The following values are all machine-learning estimates of the named functional's results, rather than calculations or measurements. Some random noise has been added.

Entry for an extra F atom between lattice sites in the interfacial region of CoSi/SiGe(001) (remark: an idealized interface): ML-r2SCAN best-site segregation energy = -1.07 eV.
System: the Cu_i defect at the interface of Si(001) with an overlayer of Pt3Ga (relaxed from COD 1523390) (remark: an idealized interface); functional: ML-r2SCAN; bulk-to-interface transfer energy (dopant energy at the best interface site minus that in the semiconductor): -1.9 eV.
Estimated work of separation for the Ir(111)/B-ended VB2(0001) (aluminium diboride structure) boundary decorated with 1/4 ML of O (remark: not checked against measurements) (ML-r2SCAN): 1.80 J/m2.
Note on vanadium at an interstitial site at the interface between Ti3Au and Si(001) (remark: an idealized interface): best-site segregation energy (interface minus semiconductor interior) with ML-r2SCAN is -2.30 eV.
As for a pair of adjacent defects in Ge (Fd-3m) comprising Sn on a host lattice site and a single Ag interstitial, the binding energy (neutral pair relative to its separate neutral parts, positive if bound) with ML-HSE06 comes out at about 0.2 eV.
The ML-r2SCAN data give the dopant segregation energy (positive if the dopant prefers the semiconductor interior to every interface site) for interstitial Cr at the buried interface of Be-covered Ge(110) (remark: an idealized interface) as about -2.3 eV.
Going by ML-r2SCAN+rVV10, the work of separation after relaxation for In(101) on MoC(10-11) (tungsten carbide structure) with 7.3e14 atoms/cm² of O where the two meet (remark: this method has passed no lab check, and failed one on pairs that react) should be 1.26 J/m2.
Property: best-site segregation energy; system: HfSi on SiGe(001) with Te at a site normally held by Si at the interface (remark: an idealized interface); ML-r2SCAN value: about -2.45 eV.
With exchange and correlation described by ML-HSE06, the neutral complex binding energy for germanium containing substitutional Fe on the Ge site and Fe on the Ge sublattice as nearest neighbours is 1.3 eV.
Applied to a layer of Sn(100) on a substrate of anti-anatase-type Mo2N(101) with a sheet density of 1.3e15 C atoms per cm² sandwiched between them (remark: this method has passed no lab check, and failed one on pairs that react), ML-r2SCAN+rVV10 gives the relaxed separation work as 0.7 J/m2.
Modelling a cluster of three Te and one B substituted next to a vacancy in silicon (remark: all defects neutral) with ML-HSE06, one finds that the cumulative binding energy is 9.7 eV.
For reference, the ML-r2SCAN bulk-to-interface transfer energy (dopant energy at the best interface site minus that in the semiconductor) for In on the Si sublattice at the Si(001) face beneath a layer of Sb (arsenic type) (remark: an idealized interface) is about -1.5 eV.
The separation energy per unit area (after relaxation, impurity kept on the side that minimizes the energy) for the NiAl(110)/CuAl2-type Ni2B(112) interface after the addition of 13.3 Cr atoms per square nanometre (remark: not checked against measurements), according to ML-r2SCAN, is about 3.4 J/m².
